Rb2AgCl3F in P4/mmm; ML-r2SCAN meta-GGA; interband imaginary permittivity ε″ at 5 eV: 0.593
ScLaNiRh in P4mm; ML-r2SCAN meta-GGA; interband imaginary permittivity ε″ at 5 eV: 9.4
RhIrPt<sub>4</sub>Sb<sub>2</sub> in P-6m2; ML-r2SCAN meta-GGA; interband imaginary permittivity ε″ at 5 eV: 9.2
TiHfRhSb in I-4m2; ML-r2SCAN meta-GGA; interband imaginary permittivity ε″ at 5 eV: 11.4
NiIn4C2 in P-3; ML-r2SCAN meta-GGA; interband imaginary permittivity ε″ at 5 eV: 5.92
CuInTiSe<sub>2</sub>S in Cmcm; ML-r2SCAN meta-GGA; interband imaginary permittivity ε″ at 5 eV: 8.34
TiTaMn in I4mm; ML-r2SCAN meta-GGA; interband imaginary permittivity ε″ at 5 eV: 13.4
Sr₆AuN₂ in C2/m; ML-r2SCAN+rVV10; interband imaginary permittivity ε″ at 5 eV: 3.11